ML estimates for possibly hypothetical materials (not calculations).

Ag (111)/molybdite-type MoO3 (100) by ML-r2SCAN+rVV10 (remark: this method failed a lab check) => work of separation 0.7 J/m²
TiN (001)/lithiophosphate-type Li3PO4 (110) by ML-r2SCAN+rVV10 (remark: this method failed a lab check) => work of separation 0.7 J/m²
Rh (111)/Fe2P-type Pd2Si (10−11) by ML-r2SCAN+rVV10 (remark: this method failed a lab check) => work of separation 3.5 J/m²
V (110)/SiO2 (110) (rutile type) by ML-r2SCAN+rVV10 (remark: this method failed a lab check) => work of separation 2.2 J/m²